Q: What does ML-DFT-r2SCAN give for La3Pd7Ga2 (P3m1)?
A: The shear modulus is 33.8 GPa.

Task: estimate the ML-DFT-r2SCAN result for Hf73N27 glass (remark: a learned potential made the glass).
Answer: formation energy -0.82 eV/atom